| Formula | Space group | Theory | Remark | Result |
|---|---|---|---|---|
| Na3Sc2LaS6 | C2/m | ML-DFT (r2SCAN) | - | effective mass of holes 1.03 m_e |
| Ga$_{0.3125}$Al$_{0.6875}$Sb/Ga$_{0.125}$In$_{0.875}$Sb heterojunction on a (001) GaSb substrate | - | ML-HSE06 with spin–orbit coupling | this method failed a lab check | barrier height for electrons going from Al$_{0.6875}$Ga$_{0.3125}$Sb to In$_{0.875}$Ga$_{0.125}$Sb -0.65 eV |
| Be4Zn3Cd8Te5S10 | P21 | ML-r²SCAN and r²SCAN+rVV10 | - | high-frequency dielectric constant ε$_∞$ 6.21 |
| nickel-iron-hafnium glass (39 at.% Ni, 35 at.% Fe and 26 at.% Hf) | - | ML-DFT (r2SCAN) | a learned potential made the glass; the modulus is about 15% above a fully relaxed glass's | Young modulus 121 GPa |